Approximate values from a learned model for known or invented materials (not simulated directly).

Crystal & Space group & Functional & Optical anisotropy Δn \\
\hline
orthorhombic V3Li2Ra6HN6O6 & Pnma & ML-DFT (r2SCAN) & 0.09 \\
monoclinic Ti2Au2AgLiO6 & C2 & ML-DFT (r2SCAN) & 0.26 \\